Rough figures, taken from calculations and perturbed at random.

Within approximate PBE0, the binding energy of the complex (> 0 is attractive) for Al(Si)⁰ + Si(Hf)²⁺ ⇌ (Al(Si)-Si(Hf))²⁺ for the aluminum-silicon pair (Al(Si)–Si(Hf)) in tetragonal HfSiO4 (I4_1/amd, #141) (remark: Al_Si–Si_Hf can rearrange into a lower defect; the host may rearrange around Al_Si–Si_Hf(+2); the host may rearrange around Si_Hf(+2)) comes to 0.48 eV.
As for the vacancy-fluorine pair (V(Ga)–F(i)) in hexagonal GaN (remark: v_Ga–F_i(-4) may not be converged; v_Ga–F_i can rearrange into a lower defect; F_i can rearrange into a lower defect), the binding energy of the complex (> 0 is attractive) for Fermi energy at the conduction band edge with approximate DFT-HSE06 comes out at about -0.42 eV.
This section concerns the calcium-fluorine pair (Ca(Zr)–F(O)) in monoclinic ZrO2, whose binding energy of the complex (> 0 is attractive) for Ca(Zr)²⁻ + F(O)⁺ ⇌ (Ca(Zr)-F(O))⁻ in approximate DFT-r2SCAN is 1.13 eV.
Approximate DFT-HSE06 | the beryllium-vacancy pair (Be(Al)–V(Al)) in wurtzite AlN (P6_3mc, #186) (remark: Be_Al–v_Al(+1) can rearrange into a lower defect; the host may rearrange around Be_Al–v_Al(+1); Be_Al–v_Al can rearrange into a lower defect; v_Al can rearrange into a lower defect) | binding energy of the complex (> 0 is attractive) for Be(Al)⁰ + V(Al)⁺ ⇌ (Be(Al)-V(Al))⁺ | about 0.97 eV
The binding energy of the complex (> 0 is attractive) for Fermi energy at the conduction band edge for the aluminum-silicon pair (Al(Si)–Si(C)) in 4H-SiC, according to approximate DFT-HSE06, is -0.18 eV.
Property: binding energy of the complex (> 0 is attractive) for V(O)⁰ + H(i)⁺ ⇌ (V(O)-H(i))⁺; system: a vacancy of O next to interstitial H in alpha-Al2O3 (R-3c) (remark: the atom fills the vacancy); approximate DFT-r2SCAN value: about 3.38 eV.
